# Surrogate-model predictions for real and hypothetical materials (not calculations)

Within ML-DFT-r2SCAN, IrTeSb$_{4}$ in #14 is found to have a daylight transmission at 10 nm thickness of 17 %.
Sc6Co5Ga in Immm was studied in ML-DFT-r2SCAN, where its daylight transmission at 10 nm thickness equals 27 %.
Within ML-DFT-r2SCAN, LaIr3B2 in P6/mmm is found to have a daylight transmission at 10 nm thickness of 23 %.
Hf$_{2}$ZnGe$_{2}$ in #12 was studied in ML-DFT-r2SCAN, where its daylight transmission at 10 nm thickness equals 22 %.
Sc$_{2}$Cr$_{9}$Fe$_{3}$CuMo$_{3}$ in #166 was studied in ML-DFT-r2SCAN, where its daylight transmission at 10 nm thickness equals 14 %.
Within ML-DFT-r2SCAN, MgPtRh in #139 is found to have a daylight transmission at 10 nm thickness of 22 %.
Within ML-DFT-r2SCAN, LaRh$_{3}$Si$_{7}$ in #167 is found to have a daylight transmission at 10 nm thickness of 19 %.
Ti$_{6}$SrRu$_{5}$ in #71 was studied in ML-DFT-r2SCAN, where its daylight transmission at 10 nm thickness equals 14 %.
Within ML-DFT-r2SCAN, Mg2PtSn2 in R-3c is found to have a daylight transmission at 10 nm thickness of 24 %.
Pd$_{3}$TlH in #221 was studied in ML-DFT-r2SCAN, where its daylight transmission at 10 nm thickness equals 21 %.
Cu14Pt3Au3 in C2/m was studied in ML-DFT-r2SCAN, where its daylight transmission at 10 nm thickness equals 29 %.
NdHg in #221 was studied in ML-DFT-r2SCAN, where its daylight transmission at 10 nm thickness equals 25 %.
Within ML-DFT-r2SCAN, LaZn3Mg in Cmme is found to have a daylight transmission at 10 nm thickness of 24 %.
Li$_{10}$Ca$_{5}$Al$_{3}$In$_{2}$ in #63 was studied in ML-DFT-r2SCAN, where its daylight transmission at 10 nm thickness equals 38 %.
AgAlTe in #2 was studied in ML-r²SCAN+rVV10, where its daylight transmission at 10 nm thickness equals 33 %.
Within ML-DFT-r2SCAN, Zr$_{6}$Ni$_{5}$Ir in #65 is found to have a daylight transmission at 10 nm thickness of 33 %.
Within ML-DFT-r2SCAN, V3Ti2NbN6 in C2/m is found to have a daylight transmission at 10 nm thickness of 32 %.
Within ML-r²SCAN+rVV10, AgInSe$_{2}$ (AISe) in #115 is found to have a daylight transmission at 10 nm thickness of 66 %.
ScSe$_{2}$S in #11 was studied in ML-DFT-r2SCAN, where its daylight transmission at 10 nm thickness equals 57 %.
Within ML-r²SCAN+rVV10, SnAsP in #2 is found to have a daylight transmission at 10 nm thickness of 23 %.
Ti2ON in P4/mmm was studied in ML-DFT-r2SCAN, where its daylight transmission at 10 nm thickness equals 48 %.
Within ML-DFT-r2SCAN, Sr7Ta5Ni7W4 in C2221 is found to have a daylight transmission at 10 nm thickness of 26 %.
Within ML-DFT-r2SCAN, Y$_{3}$P$_{2}$Se in #187 is found to have a daylight transmission at 10 nm thickness of 64 %.
Within ML-DFT-r2SCAN, Ti$_{2}$V$_{3}$Cr in #166 is found to have a daylight transmission at 10 nm thickness of 13 %.